| formula | symmetry | system | theory | remark | result |
|---|---|---|---|---|---|
| Tc in the Al matrix (T = 800 K) | - | - | ML-DFT-r2SCAN | - | grain-boundary segregation free energy ΔG_seg -0.27 eV |
| BiAl0.5Lu0.5O3/AgTaO3 heterojunction, pseudomorphic on NdScO3(001) | - | - | an ML model of a dielectric-dependent hybrid with spin–orbit coupling | this method failed a lab check | electron barrier from the first layer into the second layer -0.14 eV |
| HfB2/ZnS (001) metal-semiconductor junction | - | - | ML-r²SCAN with HSE06 band edges | this method failed a lab check | electron Schottky barrier 0.91 eV |
| V10As10Pd | Pnnm, orthorhombic | - | ML-DFT-r2SCAN | - | incompressibility 113 GPa |
| tetragonal MgF2 (100)/hexagonal La (0001) junction | - | - | ML-r²SCAN+rVV10 | this method failed a lab check | W_sep 1.05 J m-2 |
| Zr in the Al matrix (T = 650 K) | - | - | ML-DFT-r2SCAN | - | grain-boundary segregation free energy ΔG_seg -0.43 eV |
| 1L PbI2/Pd (111) interface | - | - | ML-r²SCAN+rVV10 | - | unrelaxed work of separation W_sep 1.11 J m-2 |
| In0.9375Ga0.0625As0.1875P0.8125/Zn0.125Mg0.875S0.375Se0.625 heterojunction, pseudomorphic on InP(001) | - | - | ML-HSE06 with spin–orbit coupling | this method failed a lab check | electron barrier from the first layer into the second layer 0.84 eV |
| BiPd | P6_3mc, hexagonal | - | ML-r²SCAN+rVV10 | - | shear elastic modulus 21.7 GPa |
| glassy Si19.6B15.6Sr1.1O63.7 | - | - | ML-r²SCAN+rVV10 | a learned potential made the glass | energy of formation -2.81 eV/atom |
| HgBaSe2 | Pmc2_1, orthorhombic | point defect Mg_Hg | ML-r²SCAN+rVV10 with HSE06 band edges | further charges may be stable | (0/+) thermodynamic transition level above the valence band edge 0.05 eV |
| TmWN2 | Pnma | (112) surface | ML-r²SCAN+rVV10 | - | work function 4.04 eV |
| AlZnKF6 | Imma, orthorhombic | - | ML-r²SCAN+rVV10 | - | predicted band gap Eg 5.62 eV |
| Ga3GeB2 | Pmma, orthorhombic | - | ML-DFT-r2SCAN | - | Drude plasma energy ħΩ_p 5.44 eV |
| glassy Al36.7Sr4.1O59.2 | - | - | ML-r²SCAN+rVV10 | a learned potential made the glass | energy of formation -3.25 eV/atom |
| Sc7TaB16 | P6/mmm | (11-20) surface | ML-DFT-r2SCAN | - | surface energy γ 3.02 J m-2 |
| amorphous Mg0.8Hf0.2O0.87N0.22 on monolayer WSe2 | - | - | ML-r²SCAN with hybrid band edges | a learned potential made the glass; this method failed a lab check | conduction-edge offset (insulator relative to the semiconductor) 2.15 eV |
| 1L SnS/ZrC (100) interface | - | - | ML-r²SCAN+rVV10 | - | unrelaxed work of separation W_sep 0.91 J m-2 |
| GdTlP2S6 | P2_1, monoclinic | - | ML-r²SCAN+rVV10 | - | mh 1.48 mₑ |
| H6C4Se3N6O3 | P-1, triclinic | - | ML-PBE0 | without LO-TO splitting | maximum zone-center phonon frequency (no LO-TO splitting) 3740 cm-1 |
| Rh9Ni2Ga5ZnSr5 | P2_1/c, monoclinic | - | ML-DFT-r2SCAN | - | formation energy per atom -0.55 eV/atom |
| CaSO4 | Cmcm | - | ML-r²SCAN+U | - | incompressibility 64 GPa |
| Cs3SrFe2(PO4)3 | C2/c | - | ML-r²SCAN+U | without LO-TO splitting | maximum zone-center phonon frequency (no LO-TO splitting) 1127 cm-1 |
| Cu2TiO4 | P4322 | Cu on Ti's site | an ML model of the study of a defect (r²SCAN, against HSE06's band edges) | further charges may be stable | defect formation energy E_f (EF at midgap, most favorable chemical potentials) 1.00 eV |